Estimated by a model fitted to DFT

compound & space group & case & method & migration barrier [eV] \\
\hline
GaP & F$\bar{4}$3m & palladium hopping between interstitial positions, zinc-blende, q=+1 & ML-estimated HSE06 & 0.38 \\
ZrO2 & P42/nmc & S migration by the vacancy mechanism, tetragonal, on O's site, paired with a vacancy of O, charge +2 & estimated r2SCAN & 1.56 \\
InP & F$\bar{4}$3m & vacancy-mediated gallium diffusion on the phosphorus sublattice, zinc-blende, q=+1 & ML-estimated HSE06 & 2.3 \\
HfSiO$_4$ & I4$_1$/amd & iron hopping between interstitial positions, zircon-type, q=+4 & surrogate r2SCAN & 0.75 \\
ZnTe & F$\bar{4}$3m & boron hopping between interstitial positions, zinc-blende, q=+3 & ML-r2SCAN & 0.91 \\
BN & P6$_3$/mmc & chromium hopping between interstitial positions, hexagonal, q=+1 & estimated r2SCAN & 0.38 \\
BAs & F$\bar{4}$3m & carbon hopping between interstitial positions, zinc-blende, q=+2 & ML-predicted HSE06 & 1.28 \\
AlN & P63mc & S migration by the interstitial mechanism, wurtzite, charge +2 & surrogate r2SCAN & 1.69 \\
CdTe & F$\bar{4}$3m & zirconium hopping between interstitial positions, zinc-blende, q=+1 & surrogate r2SCAN & 1.26 \\
ZnO & P63mc & S migration by the interstitial mechanism, wurtzite, charge -2 & estimated r2SCAN & 1.07 \\
LaAlO$_3$ & R$\bar{3}$c & tungsten hopping between interstitial positions, rhombohedral, q=+6 & surrogate HSE06 & 3.36 \\
ZnSe & F$\bar{4}$3m & nickel hopping between interstitial positions, zinc-blende, q=+2 & ML-HSE06 & 0.54 \\
NiSi & Pnma & vacancy-mediated yttrium diffusion on the silicon sublattice, orthorhombic & ML-predicted r2SCAN & 2.12 \\
TiO$_2$ & I4$_1$/amd & bromine hopping between interstitial positions, anatase, q=+3 & estimated HSE06 & 1.32 \\
GaSb & F$\bar{4}$3m & ruthenium hopping between interstitial positions, zinc-blende, q=+2 & ML-HSE06 & 1.09 \\
SiC & F$\bar{4}$3m & vacancy-mediated oxygen diffusion on the silicon sublattice, 3C, q=0 & ML-HSE06 & 5.58 \\